Estimated by a model fitted to DFT

Compound	Method	Remark	Work of separation [J/m²]
V$_3$Ge(100) deposited on Tl(0001)	ML-estimated r2SCAN+rVV10	-	1.8
LaRhO$_3$(100) deposited on NdScO$_3$(100)	ML-estimated r2SCAN+rVV10	-	3.2
ThNiSn(110) deposited on ZrGeTe$_4$(010)	ML-estimated r2SCAN+rVV10	-	1.2
tetragonal GeO$_2$(100) deposited on CdSnAs$_2$(110)	ML-estimated r2SCAN+rVV10	-	0.7
cubic C(100) deposited on PdS(001)	ML-estimated r2SCAN+rVV10	-	2.1
Pnma CaSnO3(100) on Pm-3m PbTiO3(110)	ML-estimated r2SCAN+rVV10	-	2.8
Zn(0001) on TiSi(210) (FeB structure)	ML-estimated r2SCAN+rVV10	this method has passed no lab check, and failed one on pairs that react	1.9
MgPSe$_3$(0001) deposited on La$_2$O$_2$S(0001)	ML-estimated r2SCAN+rVV10	-	0.3
Hf(10$\bar{1}$0) deposited on Ta$_2$Te$_3$(20$\bar{1}$)	ML-estimated r2SCAN+rVV10	-	1.7
NaBr(110) deposited on CuScS$_2$(11$\bar{2}$0)	ML-estimated r2SCAN+rVV10	-	0.5
BaZnOS(011) deposited on Ac$_2$O$_3$(0001)	ML-estimated r2SCAN+rVV10	-	0.9
Au(111) deposited on LaCu$_2$(10$\bar{1}$0)	ML-estimated r2SCAN+rVV10	-	2.8
CdSnP$_2$(100) deposited on PbS(100)	ML-estimated r2SCAN+rVV10	-	0.4
Li(110) deposited on BaNbO$_3$(111)	ML-estimated r2SCAN+rVV10	-	1.4
ZrMo$_2$(110) deposited on LaCuO$_3$(10$\bar{1}$4)	ML-estimated r2SCAN+rVV10	-	6.5
NbAs(001) deposited on TaSe$_3$(10$\bar{2}$)	ML-estimated r2SCAN+rVV10	-	2.7
Fm-3m HoS(100) on Cmcm CrB(111)	ML-estimated r2SCAN+rVV10	-	2
Fm-3m LaH2(111) on P63/mmc Ru(0001)	ML-estimated r2SCAN+rVV10	-	3
LiGa(111) deposited on hexagonal CdS(0001)A	ML-estimated r2SCAN+rVV10	this method failed a lab check: work of separation	1.5
Pnma Ru2Si(001) on I41md NbAs(101)	ML-estimated r2SCAN+rVV10	-	3.8
P-6m2 NbN(10-10) on P63/mmc Ho(10-10)	ML-estimated r2SCAN+rVV10	-	3.5
ErMg(111) deposited on ZrB$_2$(11$\bar{2}$0)	ML-estimated r2SCAN+rVV10	-	3.4
Cmcm SnSe(111) on R-3m CuRhO2(01-12)	ML-estimated r2SCAN+rVV10	-	1.4
PrCd(110) deposited on NdPO$_4$(010)	ML-estimated r2SCAN+rVV10	this method failed a lab check: work of separation	1.1
P-6m2 TaN(11-20) on R-3c InF3(01-12)	ML-estimated r2SCAN+rVV10	this method failed a lab check: work of separation	2.7
CoAl(110) on VC(110) (rock salt structure)	ML-estimated r2SCAN+rVV10	this method has passed no lab check, and failed one on pairs that react	4.3
R3m NiS(02-21) on P-3m1 Co2AlSi2(01-11)	ML-estimated r2SCAN+rVV10	-	2.2
Pt(111) deposited on PrPt$_2$(111)	ML-estimated r2SCAN+rVV10	-	4.3
Cd(0001)/Pd$_2$Si(0001) interface	ML-estimated r2SCAN+rVV10	this method has passed no lab check, and failed one on pairs that react	2.1
Cu(001)/W$_2$C(101) interface	ML-estimated r2SCAN+rVV10	this method has passed no lab check, and failed one on pairs that react	3.4
SrS(100) deposited on cubic GeTe(110)	ML-estimated r2SCAN+rVV10	-	0.4
Zr$_2$InN(0001) deposited on HgF$_2$(111)	ML-estimated r2SCAN+rVV10	this method failed a lab check: work of separation	6.4